Learned estimates of DFT results for materials that may not exist (not simulated directly)

We ran ML-r²SCAN+U on NiO5Sr4 (R-3m, No. 166) and found that its hole effective mass m_p* is 3.8 mₑ.
When CsHIn2K4NNaS5 (P1, No. 1) is calculated with ML-r²SCAN+rVV10, the hole effective mass m_p* is 8.8 mₑ.
We ran ML-r²SCAN+U on BaF6GaNa (P312, No. 149) and found that its hole effective mass m_p* is 15.2 mₑ.
We ran ML-r²SCAN+rVV10 on Au2Se6SrTh2 (I41/amd, No. 141) and found that its hole effective mass m_p* is 0.78 mₑ.
We ran ML-r2SCAN on Cr16O88Ta15V (R3m, No. 160) and found that its hole effective mass m_p* is 11.0 mₑ.
When Al6N3O10Sc2 (P1, No. 1) is calculated with ML-r²SCAN+rVV10, the hole effective mass m_p* is 6.8 mₑ.
When Ca5CrS6 (C2/m) is calculated with ML-r2SCAN, the hole effective mass m_p* is 9.5 mₑ.
When Cl25Cu7Mn7W (C2/m, No. 12) is calculated with ML-r²SCAN+U+rVV10, the hole effective mass m_p* is 7.1 mₑ.
We ran ML-r2SCAN on InMg2O4 (P21/m, No. 11) and found that its hole effective mass m_p* is 3.04 mₑ.
When C17H19BiTeS (P-1, No. 2) is calculated with ML-r²SCAN+rVV10, the hole effective mass m_p* is 4.9 mₑ.
When Ag3Cl6Rh (P21/c, No. 14) is calculated with ML-r2SCAN, the hole effective mass m_p* is 3.5 mₑ.
When F8SeSi (F-43m, No. 216) is calculated with ML-r²SCAN+rVV10, the hole effective mass m_p* is 6.4 mₑ.
When GdNbO6Sn (P-31c, No. 163) is calculated with ML-r2SCAN, the hole effective mass m_p* is 3.8 mₑ.
When Ge7Ir8SeSiTe7 (Pm, No. 6) is calculated with ML-r2SCAN, the hole effective mass m_p* is 0.40 mₑ.
We ran ML-r²SCAN+rVV10 on Ca3SSe2 (Cc, No. 9) and found that its hole effective mass m_p* is 2.40 mₑ.
We ran ML-r2SCAN on BaCdO8P2 (C2/m, No. 12) and found that its hole effective mass m_p* is 3.02 mₑ.
We ran ML-r²SCAN+rVV10, averaged at 300 K on AlNa3O7W (P321, No. 150) and found that its ⟨m_h*⟩ is 9.8 mₑ.
We ran ML-r2SCAN on AgScTe4V2 (P21/m, No. 11) and found that its hole effective mass m_p* is 1.40 mₑ.
We ran ML-r2SCAN on ordered In2.5Al0.5Cl4 (I-4, No. 82) and found that its hole effective mass m_p* is 2.89 mₑ.
When Cl12Cu2GaMg2Na (I-42m, No. 121) is calculated with ML-r2SCAN, the hole effective mass m_p* is 11.5 mₑ.
When AsMgPSrZn (P-3m1, No. 164) is calculated with ML-r2SCAN, the hole effective mass m_p* is 0.49 mₑ.
When CaMgS2 (Cmcm) is calculated with ML-r2SCAN, the hole effective mass m_p* is 0.90 mₑ.
When CdC10N2H8I2 (P-1, No. 2) is calculated with ML-r²SCAN+rVV10, the hole effective mass m_p* is 2.22 mₑ.
We ran ML-r²SCAN+rVV10 on C2H6Br8O5 (P-1, No. 2) and found that its hole effective mass m_p* is 4.5 mₑ.
We ran ML-r²SCAN+U on CoF6K2Zn (P4/mmm, No. 123) and found that its hole effective mass m_p* is 14.8 mₑ.
When C12H10CuN2O8 (P-1) is calculated with ML-r²SCAN+rVV10, the hole effective mass m_p* is 19.7 mₑ.
When BiKTe3Zn (P21/m, No. 11) is calculated with ML-r²SCAN+rVV10, the hole effective mass m_p* is 0.81 mₑ.
When C4H10Cl2N2NiO2 (P21/c, No. 14) is calculated with ML-r²SCAN+rVV10, the hole effective mass m_p* is 10.2 mₑ.
When C8H6Cl3NO (Pc, No. 7) is calculated with ML-r²SCAN+rVV10, the hole effective mass m_p* is 7.8 mₑ.
We ran ML-r2SCAN on FK2O3Sb (I4mm, No. 107) and found that its hole effective mass m_p* is 2.12 mₑ.
We ran ML-r2SCAN on Ba3Nb9O50Pd7Sn7 (P1, No. 1) and found that its hole effective mass m_p* is 13.8 mₑ.
We ran ML-r²SCAN+rVV10 on CaPb2O2Te (P21/m) and found that its hole effective mass m_p* is 0.63 mₑ.